Properties predicted by machine learning

Ni45Mo28Ba27 glass (at.%) was studied in ML-r²SCAN (remark: a learned potential made the glass), where its mean coordination equals 10.5.